{"compound": "Pnma Co2Si(100) on Pna21 ZnSiN2(120)", "method": "ML-r²SCAN+rVV10 with HSE06 band edges", "remark": "this method failed a lab check", "n-type Schottky barrier height [eV]": 2.60}
{"compound": "cubic Au (111)/cubic ScPdSb (110)", "method": "ML-r²SCAN+rVV10 with HSE06 band edges", "remark": "this method failed a lab check", "n-type Schottky barrier height [eV]": 0.42}
{"compound": "orthorhombic Ni2Si (001)/cubic SrTiO3 (100)", "method": "ML-r²SCAN+rVV10 with HSE06 band edges", "remark": "this method failed a lab check", "n-type Schottky barrier height [eV]": 0.32}
{"compound": "tetragonal In (110)/tetragonal Ba2HfS4 (001)", "method": "ML-r²SCAN+rVV10 with HSE06 band edges", "remark": "this method failed a lab check", "n-type Schottky barrier height [eV]": -0.31}
{"compound": "cubic Ni3Si (100)/orthorhombic AgCu2PS4 (010)", "method": "ML-r²SCAN+rVV10 with HSE06 band edges", "remark": "this method failed a lab check", "n-type Schottky barrier height [eV]": 1.68}
{"compound": "cubic Cu (111)/hexagonal SrCuAs (11-20)", "method": "ML-r²SCAN+rVV10 with HSE06 band edges", "remark": "this method failed a lab check", "n-type Schottky barrier height [eV]": 0.45}
{"compound": "orthorhombic IrGe (001)/cubic PbS (100)", "method": "ML-r²SCAN+rVV10 with HSE06 band edges", "remark": "this method failed a lab check", "n-type Schottky barrier height [eV]": -0.05}
{"compound": "Cmcm FeAl6(001) on C2/c PrNbO4(110)", "method": "ML-r²SCAN+rVV10 with HSE06 band edges", "remark": "this method failed a lab check; 4f levels left out", "n-type Schottky barrier height [eV]": 0.87}
{"compound": "rhombohedral Bi (01-12)/cubic CsPbCl3 (100)", "method": "ML-r²SCAN+rVV10 with HSE06 band edges", "remark": "this method failed a lab check", "n-type Schottky barrier height [eV]": 0.69}
{"compound": "cubic NbN (100)/tetragonal Cu2ZnGeSe4 (001)", "method": "ML-r²SCAN+rVV10 with HSE06 band edges", "remark": "this method failed a lab check", "n-type Schottky barrier height [eV]": 0.01}
{"compound": "tetragonal YB4 (100)/tetragonal AgLaOS (001)", "method": "ML-r²SCAN+rVV10 with HSE06 band edges", "remark": "this method failed a lab check", "n-type Schottky barrier height [eV]": 0.80}
{"compound": "cubic FeCo (110)/monoclinic InGa3N4 (010) [wurtzite (11-20)]", "method": "ML-r²SCAN+rVV10 with HSE06 band edges", "remark": "this method failed a lab check", "n-type Schottky barrier height [eV]": 0.33}
{"compound": "C2/m CuAl(001) on P4/nmm LaSF(001)", "method": "ML-r²SCAN+rVV10 with HSE06 band edges", "remark": "this method failed a lab check", "n-type Schottky barrier height [eV]": -0.19}
{"compound": "cubic Mo (100)/tetragonal Ca4As2O (001)", "method": "ML-r²SCAN+rVV10 with HSE06 band edges", "remark": "this method failed a lab check", "n-type Schottky barrier height [eV]": 0.10}
{"compound": "P6/mmm SrPd5(10-10) on Pm-3m Sr3BiN(110)", "method": "ML-r²SCAN+rVV10 with HSE06 band edges", "remark": "this method failed a lab check", "n-type Schottky barrier height [eV]": 0.69}
{"compound": "hexagonal Pt2Si3 (10-10)/SiC (110) (F-43m)", "method": "ML-r²SCAN+rVV10 with HSE06 band edges", "remark": "this method failed a lab check", "n-type Schottky barrier height [eV]": 0.61}
{"compound": "trigonal Ta2N (11-2-1)/cubic AlSb (110)", "method": "ML-r²SCAN+rVV10 with HSE06 band edges", "remark": "this method failed a lab check", "n-type Schottky barrier height [eV]": 0.93}
{"compound": "hexagonal Mg (10-10)/orthorhombic TiP2S6 (100)", "method": "ML-r²SCAN+rVV10 with HSE06 band edges", "remark": "this method failed a lab check", "n-type Schottky barrier height [eV]": 0.45}
{"compound": "orthorhombic Ti9Se2 (100)/rhombohedral MgTiO3 (0001)", "method": "ML-r²SCAN+rVV10 with HSE06 band edges", "remark": "this method failed a lab check", "n-type Schottky barrier height [eV]": 0.62}
{"compound": "trigonal Ag2F (01-11)/rhombohedral RbHoS2 (0001)", "method": "ML-r²SCAN+rVV10 with HSE06 band edges", "remark": "this method failed a lab check; 4f levels left out", "n-type Schottky barrier height [eV]": 2.95}
{"compound": "cubic PaAs (100)/trigonal CaMg2Bi2 (0001)", "method": "ML-r²SCAN+rVV10 with HSE06 band edges", "remark": "this method failed a lab check", "n-type Schottky barrier height [eV]": 0.51}
{"compound": "cubic TaC (100)/trigonal SrZn2As2 (0001)", "method": "ML-r²SCAN+rVV10 with HSE06 band edges", "remark": "this method failed a lab check", "n-type Schottky barrier height [eV]": 0.54}
{"compound": "Fm-3m Pt(100) on Fm-3m BaTe(100)", "method": "ML-r²SCAN+rVV10 with HSE06 band edges", "remark": "this method failed a lab check", "n-type Schottky barrier height [eV]": 0.62}
{"compound": "hexagonal WC (10-10)/tetragonal Ag4SiO4 (110)", "method": "ML-r²SCAN+rVV10 with HSE06 band edges", "remark": "this method failed a lab check", "n-type Schottky barrier height [eV]": 0.95}
{"compound": "cubic HoAs (100)/tetragonal MgSiAs2 (100)", "method": "ML-r²SCAN+rVV10 with HSE06 band edges", "remark": "this method failed a lab check; 4f levels left out", "n-type Schottky barrier height [eV]": 1.08}
{"compound": "tetragonal Ti5Si4 (001)/orthorhombic Mg2SiO4 (100)", "method": "ML-r²SCAN+rVV10 with HSE06 band edges", "remark": "this method failed a lab check", "n-type Schottky barrier height [eV]": 2.31}
{"compound": "cubic Cu (111)/triclinic Mg2V2O7 (010)", "method": "ML-r²SCAN+rVV10 with HSE06 band edges", "remark": "this method failed a lab check", "n-type Schottky barrier height [eV]": 0.46}
{"compound": "cubic NbN (100)/cubic ZnGa2O4 (100)", "method": "ML-r²SCAN+rVV10 with HSE06 band edges", "remark": "this method failed a lab check", "n-type Schottky barrier height [eV]": 0.58}
{"compound": "TiSi2 (010) (Cmcm)/Mg2V2S7 (001) (P-1)", "method": "ML-r²SCAN+rVV10 with HSE06 band edges", "remark": "this method failed a lab check", "n-type Schottky barrier height [eV]": 0.25}
{"compound": "cubic Pd3Sn (100)/monoclinic CaTiSiO5 (100)", "method": "ML-r²SCAN+rVV10 with HSE06 band edges", "remark": "this method failed a lab check", "n-type Schottky barrier height [eV]": 0.80}
{"compound": "cubic LaRh2 (111)/tetragonal AgAlTe2 (101)", "method": "ML-r²SCAN+rVV10 with HSE06 band edges", "remark": "this method failed a lab check", "n-type Schottky barrier height [eV]": 0.85}
{"compound": "hexagonal HfB2 (10-11)/rhombohedral BiAlO3 (11-20)", "method": "ML-r²SCAN+rVV10 with HSE06 band edges", "remark": "this method failed a lab check", "n-type Schottky barrier height [eV]": 0.88}